{"compound": "AlAs0.5P0.3125Sb0.1875/Al0.25Ga0.75As on In0.625Al0.375P(001)", "method": "ML-HSE06 + spin-orbit coupling", "remark": "this method failed a lab check", "E_v(AlAs0.5P0.3125Sb0.1875) - E_v(Al0.25Ga0.75As) [eV]": -0.24}
{"compound": "Li3PtO", "space_group": "Pm-3m", "method": "ML-r2SCAN", "remark": "without LO-TO splitting", "highest phonon wavenumber at q = 0 (without LO–TO splitting) [1/cm]": 551}
{"compound": "chalcopyrite ZnSiSb2", "system": "(102) slab, from the bulk band edges", "method": "ML-r2SCAN+rVV10", "ionization potential (IP) [eV]": 4.67}
{"compound": "NbH2 on AlGaN2(10-10)", "method": "ML-r2SCAN", "areal energy density of the interface [J/m^2]": 1.24}
{"compound": "glassy BaWInOx (Ba:W:In = 65:18:17)", "method": "ML-r2SCAN+rVV10", "remark": "a learned potential made the glass", "energy of formation ΔE_f [eV per atom]": -2.74}
{"compound": "glassy Si–As–Sb–Te–S (13 at.% Si, 10 at.% As, 10 at.% Sb, 61 at.% Te and 6 at.% S)", "method": "ML-HSE06", "remark": "a learned potential made the glass", "predicted E_g excluding tail states [eV]": 1.50}
{"compound": "Ba2Sr(PO4)2", "space_group": "R-3m", "method": "ML-HSE06", "optical permittivity ε_opt": 2.96}
{"compound": "bilayer TaSe2Br2", "method": "ML-r2SCAN+rVV10", "remark": "this method failed a lab check", "work of separation W_sep [J/m^2]": 0.231}
{"compound": "Na2SrI2Br2", "space_group": "C2/m", "method": "ML-r2SCAN+rVV10", "electron band mass [m0]": 0.40}
{"compound": "MgMoTeO6", "space_group": "P2_12_12", "system": "N atom occupying an O lattice site", "method": "ML-HSE06", "remark": "further charges may be stable", "(0/+) charge transition level above the VBM [eV]": 1.25}
{"compound": "melt-quenched amorphous Ni–Hf–Co–B (57 at.% Ni, 7 at.% Hf, 5 at.% Co and 31 at.% B)", "method": "ML-r2SCAN", "remark": "a learned potential made the glass", "density (d) [g/cc]": 8.98}
{"compound": "Th2MgN", "space_group": "P6_3/mmc", "method": "ML-r2SCAN", "room-temperature resistivity [μΩ-cm]": 52}
{"compound": "VAg", "space_group": "P4/nmm", "system": "(001) slab", "method": "ML-RPBE", "ΔE_CO* (RPBE) [eV]": -0.15}
{"compound": "CaTiPd6", "space_group": "P4/mmm", "system": "(112) slab", "method": "ML-r2SCAN", "WF [eV]": 4.15}
{"compound": "glassy Ge–Te–Se (26 at.% Ge, 63 at.% Te and 11 at.% Se)", "method": "ML-r2SCAN", "remark": "a learned potential made the glass", "static relative permittivity ε_r": 23.6}
{"compound": "a-HfSiO4 covered by crystalline MoTaC2, interfacial oxygen 7 nm⁻²", "method": "ML-r2SCAN", "remark": "a learned potential made the glass", "work per unit area to separate the interface without relaxation [J/m^2]": 1.31}
{"compound": "In36TcSb18Se17", "space_group": "P3m1", "method": "ML-HSE06", "predicted band gap [eV]": 0.51}
{"compound": "Bi-II", "system": "dilute Zr impurity", "method": "ML-r2SCAN+rVV10", "dissolution energy from the elemental solute [eV]": 0.25}
{"compound": "IrPdGe", "space_group": "P213", "method": "ML-HSE06", "predicted band gap [eV]": 0.00}
{"compound": "KNbO3/Ba0.5Sr0.5ZrO3 heterostructure (substrate: PbZrO3(001))", "method": "an ML model of a dielectric-dependent hybrid + spin-orbit coupling", "remark": "this method failed a lab check", "E_v(KNbO3) - E_v(Ba0.5Sr0.5ZrO3) [eV]": 0.72}
{"compound": "Gd2ThSi12O4", "space_group": "R-3m", "system": "temperature: 300", "method": "ML-r2SCAN", "direction-averaged phonon thermal conductivity of the isotopically pure crystal at 300 K from the Boltzmann transport equation with r2SCAN [W/m-K]": 18.4}
{"compound": "CdMgSe (Cd content 31.25%)/In0.5Al0.125Ga0.375As heterostructure (substrate: InAs(001))", "method": "ML-HSE06 + spin-orbit coupling", "remark": "this method failed a lab check", "E_c(In0.5Al0.125Ga0.375As) - E_c(Cd0.3125Mg0.6875Se) [eV]": -0.70}
{"compound": "Sc5Bi4Pd", "space_group": "I4/mmm", "system": "(101) slab", "method": "ML-r2SCAN+rVV10", "WF [eV]": 3.83}
{"compound": "NaCdF3", "space_group": "R3c", "system": "(10-14) slab", "method": "ML-r2SCAN", "surface energy [J/m^2]": 0.63}
{"compound": "Cu2TiSe3", "space_group": "C2/m", "system": "Gd on Cu's site", "method": "ML-HSE06", "remark": "further charges may be stable; 4f levels left out", "(0/+) charge transition level above the VBM [eV]": 0.74}
{"compound": "PdCo6Pt3", "space_group": "P2_1/m", "method": "ML-r2SCAN", "predicted band gap [eV]": 0.00}
{"compound": "NiSi2 (110)/ML WS2 junction", "method": "ML-r2SCAN+rVV10 with HSE06 band edges", "remark": "this method failed a lab check", "Schottky barrier Φ_n [eV]": 1.01}
{"compound": "glassy ZnSnSiOx (Zn:Sn:Si = 41:32:27)", "method": "ML-r2SCAN+rVV10", "remark": "a learned potential made the glass", "density (d) [g/cc]": 5.01}
{"compound": "Mo (110) on a KCl (110) substrate", "method": "ML-r2SCAN+rVV10", "remark": "this method failed a lab check", "W_sep [J/m^2]": 0.55}
{"compound": "MgTi13Al2Ru10", "space_group": "P21/c", "method": "ML-r2SCAN", "predicted band gap [eV]": 0.00}
{"compound": "Cs3Tl2Pb4", "space_group": "Immm", "method": "ML-HSE06", "predicted band gap [eV]": 0.00}
{"compound": "Eu on O-terminated diamond(001)", "method": "ML-r2SCAN", "areal energy density of the interface [J/m^2]": -5.27}